Estimates for ideal, clean interfaces

Calculations on La(001) on W-terminated W2B(001) with ML-estimated r2SCAN+rVV10 (remark: this method has passed no lab check, and failed one on pairs that react) yield a work of interfacial separation per unit area of 2.99 J/m^2.
With ML-estimated r2SCAN+rVV10, we obtain for P63/mmc Ru2B3(10-11) on Fm-3m Pt(111) an interface separation energy of 4.56 J/m^2.
With ML-estimated r2SCAN+rVV10, we obtain for a HfMo2(100)/CoSi2(111) junction an interface separation energy of 4.03 J/m^2.
Calculations on P212121 As2O5(100) on R-3m TlBiS2(10-14) with ML-estimated r2SCAN+rVV10 yield an interface separation energy of 1.27 J/m^2.